Machine-learning estimates, not calculations

* α-Al2O3, C-on-O substitution directly beside a single S atom replacing O: estimated HSE06 binding energy for E_F pinned at the conduction band's bottom 0.71 eV
* 4H-SiC, Mg-on-Si substitution with B at a site normally held by C as its nearest neighbour: ML-HSE06 pair binding energy (B_C(0) + Mg_Si(0) → B_C–Mg_Si(0)) 1.4 eV